Cu2InVS4 [Ama2] by ML-DFT-r2SCAN → effective mass of electrons 4.0 mₑ
S6H4Cl2AuN2 [P21/c] by ML-r2SCAN+rVV10 → effective mass of electrons 4.0 mₑ
UCa2Na3Te6 [C2/m] by ML-r2SCAN+rVV10 → effective mass of electrons 5.1 mₑ
C3H5LiSe4 [P21/c] by ML-r2SCAN+rVV10 → effective mass of electrons 1.43 mₑ